Estimates, from a fitted model

For each compound: ML-estimated band gap [electronvolts]; ML-estimated melting point [kelvin]; ML-estimated room-temperature thermal conductivity [W/(m K)]; ML-estimated formation enthalpy per atom [eV/atom]; ML-estimated characteristic Debye temperature [kelvin]
Hf2ON2 = 2.90 2758 9.7 -2.47 400
CuNiP2O7 = 2.98 1362 3.81 -2.01 480
Bi0.64Sb1.36Se2.73S0.27 = 0.97 870 0.56 -0.26 170
PbTe0.594Ce0.006Se0.35S0.05 = 0.30 1176 1.09 -0.42 170
Fe2BSb3O12 = 2.62 1429 6.0 -1.76 470
LaSmS3 = 2.16 1934 1.37 -2.41 280
CuAs3P2Se2 = 1.10 775 3.49 -0.12 240
Li2CdGeSe4 = 2.20 1047 2.06 -0.86 230